OK so AsGdNaRhSe₆ has an ML-estimated surface electron affinity of 4.42 eV.